Estimates for ideal, clean interfaces

Formula & Theory & W$_{sep}$ [J/m^2] \\
\hline
Co$_{2}$Si(101) with a LaCu$_{2}$(10-10) overlayer & estimated r2SCAN+rVV10 & 3.72 \\